Task: estimate the ML-r²SCAN+rVV10 result for Al2GaRu3S9 (P4mm).
Answer: absolute value of the spin polarization at E_F 44.4 %

Q: What does ML-r2SCAN give for Y2H2Zn (C2/c)?
A: The average interband dielectric loss factor ε″ over the 800–2500 nm band is 27.0.

Q: What does ML-r²SCAN+rVV10 shifted to the HSE06 gap give for Se4Br2O15 (P1)?
A: The Abbe coefficient is 24.5.

Q: What does ML-HSE06 give for PdAsP (Cc, monoclinic)?
A: The R (below E_g) is 0.404.

Task: estimate the ML-r²SCAN+rVV10 result for HoKSe2 (R-3m, rhombohedral) (remark: 4f levels left out).
Answer: estimated change in the smallest direct energy gap per unit volumetric strain 1.48 eV

Q: What does ML-r²SCAN with HSE06 band edges give for AlN(10-10) contacted by TiTe (remark: this method failed a lab check)?
A: The φ_Bp is 3.60 eV.

Q: What does ML-r2SCAN give for Tl2ZrPu2Li4O14 (P-4, tetragonal)?
A: The E_coh is 4.87 eV atom⁻¹.

Task: estimate the ML-r2SCAN result for Sr7Cu5Si2Sn12Rh9 (I4/mmm, tetragonal).
Answer: average interband dielectric loss factor ε″ over the 800–2500 nm band 31.6